Surrogate-model predictions

Cu2O, Ge(i) carrying total charge +4, cuprite | ML-r2SCAN | migration barrier: 0.89 eV
SiC in P63mc, vacancy-mediated Ca_C (V_C partner) carrying total charge -2, 4H | ML-estimated HSE06 | hopping barrier for long-range diffusion: 4.49 eV
garnet Y3Al5O12, +1 state of the Cr interstitial | surrogate r2SCAN | migration barrier: 0.64 eV
TiO2, interstitial Ta atom with charge +2, anatase | surrogate HSE06 | migration barrier: 1.7 eV